However they are worded, all statements below give machine-learned estimates of the named method's results, not calculations or measurements. Some random noise has been added.

Surrogate HSE06 puts the association energy (neutral pair from neutral constituents, positive = bound) for a C–Hf defect pair (CSi–HfSi) in Si at 1.3 eV.
As for Pt on B's site next to interstitial Ag in cubic BAs (F-43m), the E<sub>bind</sub> (neutral defects, > 0 is attractive) with surrogate HSE06 comes out at 1.34 eV.
Turning to interstitial Zr at the Ge(111) face beneath a layer of NiSi (remark: an idealized interface), the surrogate r2SCAN dopant segregation energy (best interface site relative to the semiconductor interior, negative if the interface is preferred) amounts to about -2.5 eV.
Within the surrogate r2SCAN approximation, the segregation energy (best interface site versus semiconductor bulk, negative values favour pile-up) for a single In atom replacing Si in the interfacial region of Y₃Si₅/SiGe(001) (remark: an idealized interface) takes the value -0.8 eV.
Result for the interface between Ni(111) and ZrO₂(111) (baddeleyite type) containing C at a coverage of 0.60 ML (remark: not checked against measurements), surrogate r2SCAN level, relaxed work of separation (cost per unit area of detaching the film, with the impurity on the more favourable face): 0.17 J m-2.
With surrogate HSE06, the total binding energy (energy released on assembling the neutral cluster from isolated neutral defects) for a cluster of one B and three Zn substituted next to a vacancy in diamond cubic Si (Fd-3m) is 6.0 eV.
The surrogate HSE06 value of the pairing energy (positive means attraction) for neutral defects for Ga on Si's site next to interstitial Co in zinc-blende SiGe (F-43m, an ordered alloy) is about 1.5 eV.
When α-MoB-type MoB(112) coated with Ag(111), with a sheet density of 3.5e14 F atoms per cm² at the boundary (remark: not checked against measurements) is treated with surrogate r2SCAN, the separation energy per unit area (after relaxation, impurity kept on the side that minimizes the energy) is 1.00 J m-2.
The table lists the surrogate r2SCAN minimum segregation energy (interface minus semiconductor interior, at the most favourable site) for the YPt₃/Ge(111) interface with the Be_Ge substitutional defect (remark: an idealized interface) as about -0.6 eV.
For a system consisting of the nitrogen–cobalt complex (N_i–Co_i) in cassiterite (tin dioxide), the surrogate HSE06 binding energy of the complex (positive = bound) for neutral pair from neutral constituents is 3.02 eV.
The value we adopt for the surrogate r2SCAN+rVV10 separation energy per unit area (after relaxation, impurity kept on the side that minimizes the energy) of the interface between Sn(100) and rock salt-type HfN(001) containing Si at an areal density of 12.5 nm^-2 (remark: this method has passed no lab check, and failed one on pairs that react) is 1.6 J m-2.
System: an interstitial S atom sitting between the VPd₃ (relaxed from COD 2311010) film and the SiGe(001) surface (remark: an idealized interface); functional: surrogate r2SCAN; dopant segregation energy (positive if the dopant prefers the semiconductor interior to every interface site): -2.3 eV.
Our surrogate HSE06 estimate of the binding energy (positive if they attract) (between neutral defects) for Sb on Se's site next to interstitial W in 2H-WSe2 (P63/mmc) is 1.2 eV.
Modelling an interface between HfC and Ge(111) containing an interstitial Cu atom (remark: an idealized interface) with surrogate r2SCAN, one finds that the interfacial segregation energy (energy at the preferred interface site, taking the semiconductor interior as zero) is -2.1 eV.
Checked the surrogate r2SCAN segregation energy per dopant atom for H at an interstitial site where HfRu meets Si(110) (remark: an idealized interface) and got -1.2 eV.
For the binding energy (positive if they attract) (between neutral defects) of a complex of an interstitial palladium atom and germanium-site yttrium in rutile germania, surrogate HSE06 yields about 4.19 eV.
The solute segregation energy (energy with the dopant at its preferred interface site less that with it in the semiconductor) for Be occupying one Si site at the boundary between Si(001) and a film of EuSi₂ (remark: an idealized interface), according to surrogate r2SCAN, is -1.6 eV.
Here the relaxed work of adhesion for the interface between Au(001) and rhombohedral trifluoride-type AlF₃(01-12) containing N at a dose of 4.2e14 cm^-2 (remark: not checked against measurements) is given by surrogate r2SCAN as 0.12 J m-2.
